Estimates from a network trained on simulations for real and hypothetical materials (not simulated directly).

We ran ML-r2SCAN meta-GGA on GaGeV₃Se₈ (No. 160) (temp. 300 K) and found that its isotopically pure κ_ph is 5.3 W/m·K.
We ran ML-r2SCAN meta-GGA on AgLaSe₂ (No. 194) (temp. 300 K) and found that its isotopically pure κ_ph is 1.05 W/m·K.
We ran ML-r²SCAN+rVV10 on PuNa₂Rb₂KBr₁₂ (No. 12) (temp. 300 K) and found that its isotopically pure κ_ph is 0.316 W/m·K.
We ran ML-r2SCAN meta-GGA on Cu2Mg(PO4)2 (P1) (at 300 K) and found that its isotopically pure κ_ph is 5.8 W/m·K.
We ran ML-r2SCAN meta-GGA on PdCaF₄ (No. 140) (temp. 300 K) and found that its isotopically pure κ_ph is 6.0 W/m·K.
When ZrGaF₇ (No. 14) (temp. 300 K) is calculated with ML-r2SCAN meta-GGA, the isotopically pure κ_ph is 3.3 W/m·K.
When NiCuZr₄O₁₀ (No. 2) (temp. 300 K) is calculated with ML-r²SCAN+U, the isotopically pure κ_ph is 5.0 W/m·K.
When ZnHoKTe₃ (No. 63) (temp. 300 K) is calculated with ML-r²SCAN+rVV10, the isotopically pure κ_ph is 1.13 W/m·K.
When La₄C₇ (No. 14) (temp. 300 K) is calculated with ML-r2SCAN meta-GGA, the isotopically pure κ_ph is 3.03 W/m·K.
When Mg₂Ba₂P₃ (No. 12) (temp. 300 K) is calculated with ML-r²SCAN+rVV10, the isotopically pure κ_ph is 3.01 W/m·K.
We ran ML-r²SCAN+U on MoFeSbO₆ (No. 102) (temp. 300 K) and found that its isotopically pure κ_ph is 13.2 W/m·K.
We ran ML-r2SCAN meta-GGA on MnYF₇ (No. 14) (temp. 300 K) and found that its isotopically pure κ_ph is 2.21 W/m·K.
We ran ML-r²SCAN+rVV10 on Ba3Al2P4 (I4/mmm) and found that its r2SCAN-BTE orientationally averaged lattice thermal conductivity at 300 K in the isotopically pure limit is 2.58 W/m·K.
We ran ML-r2SCAN meta-GGA on Na₂C₃O₂ (No. 15) and found that its r2SCAN-BTE orientationally averaged lattice thermal conductivity at 300 K in the isotopically pure limit is 1.50 W/m·K.
When Cu2CdSnTe2Se2 (C2) is calculated with ML-r²SCAN+rVV10, the r2SCAN-BTE orientationally averaged lattice thermal conductivity at 300 K in the isotopically pure limit is 4.2 W/m·K.
When NaCsGeSi₅As₆ (No. 11) (temperature: 300) is calculated with ML-r2SCAN meta-GGA, the r2SCAN-BTE orientationally averaged lattice thermal conductivity at 300 K in the isotopically pure limit is 1.22 W/m·K.
We ran ML-r2SCAN meta-GGA on HfSc₂MgS₆ (No. 146) (temp. 300 K) and found that its isotopically pure κ_ph is 4.1 W/m·K.
When Mo₃Sn₂Li₄O₁₅ (No. 1) (temp. 300 K) is calculated with ML-r²SCAN+U, the isotopically pure κ_ph is 2.64 W/m·K.
We ran ML-r2SCAN meta-GGA on Zn₂CdMgS₄ (No. 121) and found that its r2SCAN-BTE orientationally averaged lattice thermal conductivity at 300 K in the isotopically pure limit is 11.0 W/m·K.
When Sn₃Te₄Pb (No. 166) (temp. 300 K) is calculated with ML-r2SCAN meta-GGA, the isotopically pure κ_ph is 1.00 W/m·K.
We ran ML-r2SCAN meta-GGA on Re₂TePtSe₂S₃ (No. 18) (temperature: 300) and found that its r2SCAN-BTE orientationally averaged lattice thermal conductivity at 300 K in the isotopically pure limit is 21.1 W/m·K.
When RhCuO₂ (No. 166) (temp. 300 K) is calculated with ML-r2SCAN meta-GGA, the isotopically pure κ_ph is 88 W/m·K.
When Nb₂LiO₅ (No. 14) (temp. 300 K) is calculated with ML-r2SCAN meta-GGA, the isotopically pure κ_ph is 4.4 W/m·K.
We ran ML-r²SCAN+U on V₄Sr₄O₁₁ (No. 6) (temp. 300 K) and found that its isotopically pure κ_ph is 3.4 W/m·K.